Values estimated by a neural network for possibly hypothetical materials:

Calculations on CaAu2O4 (I41/amd) with ML-r2SCAN+U yield a predicted E_gap of 1.76 eV.
Calculations on the (11-20) surface of CaZn₇O₈ (P3m1) with ML-r2SCAN yield a valence band maximum below the vacuum level of 5.51 eV.
With ML-r2SCAN, we obtain for ZrSi2 on Ge(001) an interfacial energy γ of 0.51 J m-2.
With ML-r2SCAN+rVV10, we obtain for Y₂GaAs₄ (P-4m2) a predicted E_gap of 0.00 eV.
With ML-r2SCAN with hybrid band edges, we obtain for amorphous Sc₀.₅Ti₀.₅O₁.₀₇N₀.₄₆ on a SiGe₃ substrate (remark: a learned potential made the glass; this method failed a lab check) a conduction band offset of Sc₀.₅Ti₀.₅O₁.₀₇N₀.₄₆ with respect to SiGe₃ of 0.88 eV.
With ML-r2SCAN, we obtain for BaAlF₅ (C2/c) a static dielectric constant ε_0 of 7.1.
Calculations on the LaNi₂ (111) (Fd-3m)/TiB₂ (0001) (P6/mmm) interface with ML-r2SCAN+rVV10 (remark: this method failed a lab check) yield an interfacial work of separation of 4.75 J m-2.
Calculations on CuAl₂ in contact with Si (110) with ML-r2SCAN with HSE06 band edges (remark: this method failed a lab check) yield a Schottky barrier height for electrons of 0.62 eV.
Calculations on amorphous IGTO (Sn:In:Ga = 71:22:7) with ML-r2SCAN+rVV10 (remark: a learned potential made the glass) yield an energy of formation of -1.76 eV/atom.
With ML-r2SCAN, we obtain for the (1 1 0) surface of Sr₂CoN₂ (I4/mmm) a valence band maximum below the vacuum level of 3.46 eV.
Calculations on La₅Te₄O (I4/mmm) with ML-r2SCAN+rVV10 yield a formation energy from the elements of -2.03 eV/atom.
With ML-QSGW, we obtain for Al₃Zn₂BiO₆ (C2/m) a predicted E_gap of 0.72 eV.